Learned estimates of DFT results for materials that may not exist (not calculations):

[ML-r2SCAN+rVV10 with HSE06 band edges] interface between Pb(111) and La2SiO5(100): n-type Schottky barrier = 2.72 eV
[ML-r2SCAN+rVV10 with HSE06 band edges] interface between Tl(0001) and Al2SiO5(101): n-type Schottky barrier = 2.28 eV
[ML-r2SCAN+rVV10 with HSE06 band edges] interface between Sb(0001) and LiF(110): n-type Schottky barrier = 6.35 eV
[ML-r2SCAN+rVV10 with HSE06 band edges] interface between NiAl(110) and SrMoO4(001): n-type Schottky barrier = 0.76 eV